Estimates from a network trained on simulations for possibly hypothetical materials (not calculations).

La3AlTe6 (space group P21212, No. 18) was studied in ML-r2SCAN meta-GGA, where its ion-clamped dielectric constant equals 10.

Within ML-r2SCAN+U, a (101) slab of inverse spinel NiAl2O4 (space group Imma, No. 74) (from the bulk band edges) is found to have an E_vac − E_VBM of 4.7 eV.

Within ML-r2SCAN meta-GGA, a dilute Ir solute in Ga (space group I4/mmm) is found to have a solution enthalpy referenced to the pure solute element of -0.6 eV.

Within ML-r2SCAN meta-GGA, the (201) surface of MgSb2O4 (space group P42/mbc) is found to have a surface energy σ of 0.5 J/m².